Machine-learning estimates, not calculations

wurtzite GaN, migration of the copper interstitial, q = +2 / ML-r²SCAN / migration barrier 0.89 eV
YOF in R-3m, Ca migration by the interstitial mechanism, rhombohedral, charge +2 / ML-r²SCAN / migration barrier 1.89 eV